At the ML-r²SCAN+rVV10 level, RbCdGaSe₃ (P2₁/c) shows an elastic constant (C13) of 14 GPa.
According to ML-r²SCAN+rVV10, Cs₃Lu₂Br₉ (R-3c) (at 300 K) has an isochoric heat capacity of 1.16 MJ/(m³ K).
At the ML-r²SCAN+rVV10 level, amorphous ZrPbOxNy (Zr:Pb = 83:17, O:N = 50:50) (remark: a learned potential made the glass) shows a mean bond length of 2.207 Å.
According to ML-DFT (r2SCAN), sodamide (I-4) has a strongest infrared line's intensity of 277 km/mol.
At the ML-DFT (r2SCAN) level, Sr2CaBiO6 (P21/c) shows a mean sound speed of 3.13 km/s.
According to ML-DFT (r2SCAN), Y2Cu2GeSi (P-6m2) has an interband ε2 (1 eV) of 30.6.
According to ML-r²SCAN+rVV10, NiAl(110) on HfN(001) (rock salt structure) (remark: this method failed a lab check) has a contact angle of 70 degrees.
According to ML-r²SCAN with spin–orbit coupling, ordered TlBr₀.₂Cl₀.₈ (R-3m) has a conduction spin splitting of 0.0 meV.
According to ML-r²SCAN with spin–orbit coupling, Cs3Rb3SnGeTe6 (C2) has a valence spin splitting coefficient α of 0.2328 eV Å.
At the ML-DFT (r2SCAN) level, Gd₂NaTiO₅I (Cmc2₁) shows a density of 5.73 g/cm³.
At the ML-DFT (r2SCAN) level, Ca4PdPt3 (P4/mmm) shows a rms Fermi velocity of 6.98 ×10⁵ m/s.
According to ML-r²SCAN+rVV10 and r²SCAN, ordered CdGeAs₀.₅P₁.₅ (C2) has an electron Frohlich coupling of 0.080.